These calculated values have been blurred a little, so none is exact.

The approximate DFT-r2SCAN number for the lowest energy found at a separation of 4.52 Å relative to the nearest-neighbor pair (charge state +1) of the complex formed by antimony at a substitutional site and carbon at a substitutional site in Si (silicon) is 0.06 eV.
As for the Mo Σ11(113) GB with a loose-site vacancy and co-segregated interstitials C (site 1) and S (site 3), the energy of segregation per defect with approximate DFT-r2SCAN comes out at about -1.37 eV.
The approximate DFT-r2SCAN functional places the lowest energy found at a separation of 4.78 Å relative to the nearest-neighbor pair (charge state +1) for the complex formed by a tungsten atom occupying an indium lattice site and a carbon atom occupying an oxygen lattice site in c-indium oxide (remark: a level of C_O–W_In may be missing) at about 1.51 eV.
What does approximate DFT-r2SCAN give for the bulk-to-interface segregation energy ΔE_seg (Si0.75Ge0.25 bulk reference) of lead occupying germanium or silicon sites at the interface of silicon grown on (001)-oriented Si0.75Ge0.25 (1.66 × 10¹⁴ atoms per square centimeter) (remark: the alloy is an ordered stand-in)? 0.0 eV.
For a system consisting of the complex formed by a native fluorine interstitial and an oxygen atom occupying a fluorine lattice site in cubic calcium fluoride (remark: O_F–F_i(+1) has rearranged away from the named sites), the approximate PBE0 (0/+1) charge transition level above the VBM is 2.53 eV.
System: the S-decorated (10-13) grain boundary of Ru (interstitial site no. 1); functional: approximate LDA (Quantum ESPRESSO, on a learned potential's structure); energy of segregation per defect: -0.18 eV.
Result for B_Al or B_Ga at the AlAs/GaAs(001) interface (0.78 × 10¹⁴ atoms per square centimeter), approximate DFT-r2SCAN level, shift in band alignment of AlAs with respect to GaAs: about -0.02 eV.
For the change in n-type Schottky barrier height of As for Ge in plane 3 (site 4, with 1 Ti, 1 Ge and 3 Si as neighbours) at a contact of amorphous Ti0.33(Si,Ge)0.67 on Si0.5Ge0.5, sample 4, approximate HSE06 + SOC yields -0.47 eV.
For In on Zn's site next to S on O's site in wurtzite ZnO (P63mc), approximate DFT-r2SCAN gives the lowest energy found at a separation of 4.57 Å relative to the nearest-neighbor pair (charge state +1) as 0.0 eV.
Evaluating the hole Schottky barrier for the AuPb2/β-Ga2O3(010) interface (remark: this method failed its lab check) with approximate r²SCAN with HSE06 band edges gives 3.4 eV.
We consider diffusion of the S(N)-Vac(N) complex in AlN (aluminum nitride) (charge state +2) (remark: The guest and the vacancy have formal charges of one sign, so they may repel, and be kept together only by the definition), for which the approximate DFT-r2SCAN highest saddle-point energy for solute jumps is 4.17 eV.
For the a-SiO2–Ni3Hf interface (remark: a learned potential made the glass), the approximate DFT-r2SCAN unrelaxed work of separation is 1.09 J/m2.
For the complex formed by an yttrium atom occupying a hafnium lattice site and a nitrogen atom occupying an oxygen lattice site in hafnon (hafnium silicate), approximate DFT-r2SCAN gives the (-2/-1) charge transition level above the VBM as 2.3 eV.
When cubic barium sulfide (100) grown on tetragonal HgCdTe2(001) [zincblende (100)] is treated with approximate r²SCAN+rVV10 with HSE06 band edges, the conduction band offset ΔE_c (positive if lower in HgCdTe2) is about 1.68 eV.
We consider Be on B's site next to C on N's site in BN (F-43m), for which the approximate DFT-r2SCAN lowest energy found at a separation of 2.99 Å relative to the nearest-neighbor pair (charge state -2) is about -1.34 eV.
In approximate DFT-r2SCAN, the energy of segregation per defect associated with a (10-11) grain boundary in Ru with F in hole 1 and Si for its tight atom is -0.8 eV.
Based on approximate DFT-HSE06, the conduction band offset ΔE_c (positive if lower in Si) for the interface between the GaP film and the Si(001) substrate is estimated at 0.3 eV.
For a system consisting of La in hcp Co at 500 K, the approximate DFT-r2SCAN grain-boundary segregation free energy ΔG_seg is -1.13 eV.
